Surrogate-model predictions

cubic BaMoO₃(100) on mullite-type Bi₂Al₄O₉(001) by ML-r2SCAN+rVV10 (remark: this method failed a lab check: work of separation) → work of separation 1.11 J/m²
Fd-3m SrPd2(100) on P-6m2 LiPd(10-10) by ML-r2SCAN+rVV10 → work of separation 2.4 J/m²
rhombohedral CaCN₂(011̄2) on α-SrTa₂O₆(001) by ML-r2SCAN+rVV10 → work of separation 0.77 J/m²
tetragonal CuAl₂(211) on fcc Cu(111) by ML-r2SCAN+rVV10 → work of separation 2.94 J/m²